Estimates, from a fitted model

ML-estimated heat of formation [eV/atom]:
Li$_7$AsSe$_6$: -1.08
cubic Ca-Ti compound CaTi (Pm$\bar{3}$m): 0.09
I₄PdRb₂: -1.10
In-Ru compound InRu: -0.06
Cu$_2$SeBr$_6$: -0.39
orthorhombic BiSe$_{0.51}$S$_{0.49}$I (Pnma): -0.38
trigonal Al$_6$O$_5$ (aluminum oxide) (P3$_2$21): -2.63
SiPt$_4$: -0.40
Rb$_2$Na$_6$CrSi$_6$O$_{19}$: -2.68
AgGeF5: -2.22
Ni-Fe-Ga compound Ni$_2$FeGa: -0.26
Au-Zr compound Au$_{51}$Zr$_{14}$: -0.48
Sc$_2$NiO$_4$ (scandium nickel oxide): -3.12
MgNa$_8$SeO$_8$: -1.82
Sc2Se3F18: -2.57
MgAl$_2$Se$_4$ (magnesium aluminum selenide): -1.24
ZnRe: -0.03
La$_2$Cl$_5$ (lanthanum chloride): -2.64
Nd$_{0.4}$Sm$_{0.6}$CoO$_{2.982}$ (neodymium samarium cobalt oxide): -2.59
CuRh4S7: -0.53
Ni3Si4: -0.39
Be2FeNi: -0.29
tetragonal Ti$_{0.8}$Fe$_{0.2}$O$_2$ (titanium iron oxide) (P4$_2$/mnm): -2.96
HoZnO$_3$ (holmium zinc oxide): -2.81